Estimates from a network trained on simulations for known or invented materials (not first-principles results):

Calculations on the gallium arsenide–In$_{0.125}$Al$_{0.6875}$Ga$_{0.1875}$As$_{0.75}$Sb$_{0.25}$ heterointerface on GaAs(001) with ML-HSE06 + SOC (remark: this method failed a lab check) yield a hole barrier from the first layer into the second of -0.1 eV.
With ML-HSE06 + SOC, we obtain for AlN/Al0.625Ga0.375As on AlP0.75Sb0.25(001) (remark: this method failed a lab check) a hole barrier from the first layer into the second of -1.3 eV.
Calculations on In0.8125Al0.1875As0.25P0.75/In0.8125Ga0.1875As0.875P0.125 on In0.3125Al0.6875As0.9375P0.0625(001) with ML-HSE06 + SOC (remark: this method failed a lab check) yield a hole barrier from the first layer into the second of -0.5 eV.
Calculations on the In$_{0.75}$Al$_{0.25}$P–Si$_{0.9375}$Sn$_{0.0625}$ heterointerface on GaAs(110) with ML-HSE06 + SOC (remark: this method failed a lab check) yield a hole barrier from the first layer into the second of -0.4 eV.